Machine-learning estimates:

Compound & Space group & Method & Result \\
\hline
Y$_{2}$IrSe & R$\bar{3}$m, no. 166 & ML-r²SCAN, quasi-harmonic to first order & mean linear thermal expansion coefficient at 300 K from r2SCAN 10.8 ppm/K \\
Nb$_{4}$Ge$_{3}$ & Pm, no. 6 & ML-r²SCAN & average linear thermal expansivity at T = 300 K 8.2 ppm/K \\
MgIr$_{2}$Si & Cmcm, no. 63 & ML-r²SCAN & average linear thermal expansivity at T = 300 K 9.1 ppm/K \\
Ni2HfO4 & Cmcm & ML-r²SCAN, quasi-harmonic to first order & mean linear thermal expansion coefficient at 300 K from r2SCAN 8.6 ppm/K \\
Pd$_{5}$Sn$_{2}$ & P4/mmm, no. 123 & ML-r²SCAN, quasi-harmonic to first order & mean linear thermal expansion coefficient at 300 K from r2SCAN 14.1 ppm/K \\
TaB2 & P6/mmm & ML-r²SCAN & average linear thermal expansivity at T = 300 K 7.1 ppm/K \\
Ca$_{3}$Be$_{6}$Ga$_{6}$Si$_{10}$ & P4$_{3}$32, no. 212 & ML-r²SCAN & average linear thermal expansivity at T = 300 K 11.5 ppm/K \\
Ag$_{2}$S$_{2}$O$_{7}$ & P$\bar{1}$, no. 2 & ML-r²SCAN & average linear thermal expansivity at T = 300 K 18.3 ppm/K \\
SrMg$_{4}$Sn$_{3}$ & P4/mmm, no. 123 & ML-r²SCAN, quasi-harmonic to first order & mean linear thermal expansion coefficient at 300 K from r2SCAN 16.7 ppm/K \\
Nb$_{2}$Ni$_{3}$Pd$_{3}$ & C2/m, no. 12 & ML-r²SCAN & average linear thermal expansivity at T = 300 K 9.8 ppm/K \\
Ba$_{4}$Sr$_{2}$Mg$_{3}$Cu$_{3}$ & P1, no. 1 & ML-r²SCAN, quasi-harmonic to first order & mean linear thermal expansion coefficient at 300 K from r2SCAN 19.6 ppm/K \\
TiIr24Rh24W23 & Pm & ML-r²SCAN, quasi-harmonic to first order & mean linear thermal expansion coefficient at 300 K from r2SCAN 6.2 ppm/K \\
CsUTeO$_{6}$ & Imma, no. 74 & ML-r²SCAN, quasi-harmonic to first order & mean linear thermal expansion coefficient at 300 K from r2SCAN 6.6 ppm/K \\
TeSrP & P$\bar{6}$2m, no. 189 & ML-r²SCAN, quasi-harmonic to first order & mean linear thermal expansion coefficient at 300 K from r2SCAN 16.2 ppm/K \\
AgCoO$_{2}$ & P6$_{3}$/mmc, no. 194 & ML-r²SCAN, quasi-harmonic to first order & mean linear thermal expansion coefficient at 300 K from r2SCAN 6.4 ppm/K \\
SrO$_{2}$ & P6$_{3}$/mmc, no. 194 & ML-r²SCAN, quasi-harmonic to first order & mean linear thermal expansion coefficient at 300 K from r2SCAN 16.1 ppm/K \\
NbInGeO$_{6}$ & P2/c, no. 13 & ML-r²SCAN, quasi-harmonic to first order & mean linear thermal expansion coefficient at 300 K from r2SCAN 5.1 ppm/K \\
TiS$_{2}$ & P6$_{2}$22, no. 180 & ML-r²SCAN, quasi-harmonic to first order & mean linear thermal expansion coefficient at 300 K from r2SCAN 14.8 ppm/K \\
ScAlSO$_{6}$ & P4$_{3}$2$_{1}$2, no. 96 & ML-r²SCAN, quasi-harmonic to first order & mean linear thermal expansion coefficient at 300 K from r2SCAN 5.2 ppm/K \\
Sr$_{2}$VN$_{3}$ & C2/c, no. 15 & ML-r²SCAN & average linear thermal expansivity at T = 300 K 9.7 ppm/K \\
Ga$_{2}$Ni$_{3}$Sn$_{6}$Rh & P$\bar{4}$m2, no. 115 & ML-r²SCAN, quasi-harmonic to first order & mean linear thermal expansion coefficient at 300 K from r2SCAN 13.4 ppm/K \\
Y5Sc9NiSn2 & P63/mcm & ML-r²SCAN & average linear thermal expansivity at T = 300 K 11.3 ppm/K \\
LiSc$_{2}$Au$_{3}$ & P1, no. 1 & ML-r²SCAN & average linear thermal expansivity at T = 300 K 15.5 ppm/K \\
BaRuSn$_{3}$O$_{9}$ & P$\bar{1}$, no. 2 & ML-r²SCAN, quasi-harmonic to first order & mean linear thermal expansion coefficient at 300 K from r2SCAN 5.7 ppm/K \\
Cu$_{2}$Au$_{3}$ & P$\bar{3}$m1, no. 164 & ML-r²SCAN, quasi-harmonic to first order & mean linear thermal expansion coefficient at 300 K from r2SCAN 18.1 ppm/K \\
FeCo$_{3}$ & C2/m, no. 12 & ML-r²SCAN & average linear thermal expansivity at T = 300 K 9.8 ppm/K \\
In$_{4}$Ga$_{4}$AsP$_{7}$ & F$\bar{4}$3m, no. 216 & ML-r²SCAN+rVV10, quasi-harmonic to first order & mean linear thermal expansion coefficient at 300 K from r2SCAN 5.1 ppm/K \\
ReAl$_{12}$ & Im$\bar{3}$, no. 204 & ML-r²SCAN, quasi-harmonic to first order & mean linear thermal expansion coefficient at 300 K from r2SCAN 11.8 ppm/K \\
Na3ZrN3 & Cmcm & ML-r²SCAN, quasi-harmonic to first order & mean linear thermal expansion coefficient at 300 K from r2SCAN 18.6 ppm/K \\
Zn2CuO3 & Immm & ML-r²SCAN & average linear thermal expansivity at T = 300 K 11.8 ppm/K \\
AlSb & Pm$\bar{3}$m, no. 221 & ML-r²SCAN+rVV10 & average linear thermal expansivity at T = 300 K 17.5 ppm/K \\
Na$_{4}$Cd$_{3}$InS$_{5}$N & P3m1, no. 156 & ML-r²SCAN+rVV10, quasi-harmonic to first order & mean linear thermal expansion coefficient at 300 K from r2SCAN 15.0 ppm/K \\